ML estimates for real and hypothetical materials (not calculations):

* Fm-3m Cs2PbCl6(110) on Fm-3m NaF(100): ML-r2SCAN+rVV10 (remark: this method failed a lab check) work of interfacial separation 0.2 J m-2